## LaOF in C2221, F migration by the interstitial mechanism, charge: -1, path: the easiest
ML-r2SCAN on a learned potential's paths results
migration barrier: 0.6 eV

## triclinic Cs10 Si4 Te3 in P1, No. 1, cesium vacancy hopping, ion charge: 1, path: the easiest
ML-r2SCAN on a learned potential's paths results
migration barrier: 0.4 eV

## cubic S7 Se1 Zn8 in F-43m, No. 216, Se_i diffusion, path: the easiest
ML-r2SCAN+rVV10 on a learned potential's paths results
migration barrier: 0.5 eV

## monoclinic Ir1 La3 Rh2 in C2/m, No. 12, La_i diffusion, path: the easiest
ML-r2SCAN on a learned potential's paths results
migration barrier: 0.7 eV

## orthorhombic Ge1 N2 Sr1 in Pbca, No. 61, germanium vacancy hopping, ion charge: 3, path: the easiest
ML-HSE06 on a learned potential's paths results
migration barrier: 2.0 eV

## hexagonal Bi3 La5 Pd1 in P63/mcm, No. 193, lanthanum vacancy hopping, path: the easiest
ML-r2SCAN+rVV10 on a learned potential's paths results
migration barrier: 0.9 eV

## C16H18O2 in C2/c, O migration by the vacancy mechanism, charge: -2, path: the easiest
ML-HSE06 on a learned potential's paths results
migration barrier: 1.3 eV

## rhombohedral Ge1 Ni2 Sr2 in R-3m, No. 166, Ge_i diffusion, path: the easiest
ML-r2SCAN on a learned potential's paths results
migration barrier: 0.9 eV

## monoclinic Gd7 Lu1 O12 in C2/c, No. 15, oxygen vacancy hopping, ion charge: -2, path: the easiest
ML-HSE06 on a learned potential's paths results
migration barrier: 0.9 eV

## rhombohedral Ba3 Cd1 S4 in R3m, No. 160, cadmium vacancy hopping, ion charge: 2, path: the easiest
ML-r2SCAN on a learned potential's paths results
migration barrier: 1.4 eV

## monoclinic C5H5N5O in P21/c, No. 14, C_i diffusion, ion charge: 2, path: the easiest
ML-HSE06 on a learned potential's paths results
migration barrier: 0.8 eV

## cubic Ir1 Zn1 in Pm-3m, No. 221, iridium vacancy hopping, path: the easiest
ML-r2SCAN on a learned potential's paths results
migration barrier: 2.4 eV

## orthorhombic Rh1 Sr2 Zn1 in Pnma, No. 62, rhodium vacancy hopping, path: the easiest
ML-r2SCAN on a learned potential's paths results
migration barrier: 1.4 eV

## triclinic B3 Bi3 La2 O12 in P-1, No. 2, lanthanum vacancy hopping, ion charge: 2, path: the easiest
ML-r2SCAN on a learned potential's paths results
migration barrier: 2.7 eV

## monoclinic As3 Cs20 F8 Ir1 S16 in C2, No. 5, fluorine vacancy hopping, ion charge: -1, path: the easiest
ML-HSE06 on a learned potential's paths results
migration barrier: 0.9 eV

## tetragonal Au1 Mn1 Pt2 in I4/mmm, No. 139, Au_i diffusion, path: the easiest
ML-r2SCAN on a learned potential's paths results
migration barrier: 0.3 eV